At the ML-r2SCAN level, the (110) surface of InSb (space group F-43m) shows an ionization potential (IP) of 4.72 eV.

At the ML-r2SCAN level, the (112) surface of In2AlSb3 (space group I-4m2) shows an ionization potential (IP) of 4.88 eV.